- aluminum(100) [Fm-3m]/HfIr3(100) [Pm-3m]: ML-r2SCAN+rVV10 (remark: this method failed a lab check) interface separation energy 6.2 J/m^2
- Pnma TiSi(110) on Fm-3m CaO(100): ML-r2SCAN+rVV10 (remark: this method failed a lab check) interface separation energy 1.1 J/m^2